Estimates for ideal, clean interfaces

1. orthorhombic ZrSi (001) on top of orthorhombic Mo₂C (010): ML-estimated r2SCAN+rVV10 work of separation 4.1 J/m²
2. tetragonal In (110) on top of orthorhombic SrGa₂Te₄ (010): ML-estimated r2SCAN+rVV10 (remark: this method failed a lab check: work of separation) work of separation 0.45 J/m²
3. interface between Fe (110) and Ta₃N₅ (110): ML-estimated r2SCAN+rVV10 (remark: this method failed its lab check) work of separation 2.35 J/m²
4. hexagonal MoC (10-10) on top of cubic Co (100): ML-estimated r2SCAN+rVV10 work of separation 5.42 J/m²
5. hexagonal Re (0001) on top of tetragonal GeO₂ (100): ML-estimated r2SCAN+rVV10 (remark: this method failed a lab check: work of separation) work of separation 1.75 J/m²
6. hexagonal Zr₅Si₃ (10-10) on top of orthorhombic SrNbO₃ (010): ML-estimated r2SCAN+rVV10 work of separation 3 J/m²
7. cubic InTe (110) on top of tetragonal AgAlTe₂ (101): ML-estimated r2SCAN+rVV10 (remark: this method failed a lab check: work of separation) work of separation 0.48 J/m²
8. tetragonal Gd₂BiO₂ (001) on top of hexagonal MgTe (11-20): ML-estimated r2SCAN+rVV10 (remark: this method failed a lab check: work of separation) work of separation 1.15 J/m²
9. interface between Re (0001) and 4H-structured SiC (10−10): ML-estimated r2SCAN+rVV10 (remark: this method failed its lab check) work of separation 3.62 J/m²
10. hexagonal YbSi₂ (11-20) on top of tetragonal MnPt (110): ML-estimated r2SCAN+rVV10 work of separation 2.79 J/m²
11. tetragonal InBi (102) on top of cubic VH₂ (110): ML-estimated r2SCAN+rVV10 work of separation 1.06 J/m²
12. Fm-3m ThP(100) on Pm-3m NdB6(111): ML-estimated r2SCAN+rVV10 work of separation 1.42 J/m²